Estimates, from a fitted model

Each compound, then its ML-estimated volume per atom [Å³ per atom]
Ag2MoSe4: 26.1
Cs2CoS2O6: 17.83
LuAl2Si2: 19.51
Bi7IMnSi2Sr2: 31.1
Fe2ILuO4: 15.29
CdIn4Mg: 24.3
Cs12F6NiO6Sn2: 27.1
DyS6Sr2Ta: 23.1
Ca2H4Pt (C2/m): 12.87
Ni0.3Mg0.7O: 9.26
Sn0.95Ge0.05O2: 11.69
BrC8InO8: 16.13
Ba3Rh4Sn13: 24.8
HfIrO5Sr: 12.96
Br3H5N4O3PdS: 15.23
Ga3Se4: 24.5
SrSi3HfO9: 13.47
K6Li3Er3CCl21: 25.9
MgHfH12O6F6: 9.24
K2.4Na0.6EuPd6O15: 13.24
CdCl6Cs4: 35.5
P8S9: 23.9
FeO7Si2Yb: 11.52
P2H12C6S2O7: 10.77
BaCu3P3N12: 13.34
AlN3OSr4: 17.74
AuEuHf: 24.8
Y2NbO2: 15.83
K3O8PPd: 15.43
Te4PdAs4O12: 17.16
Al2CuF8: 11.51
C15Cl6I: 17.88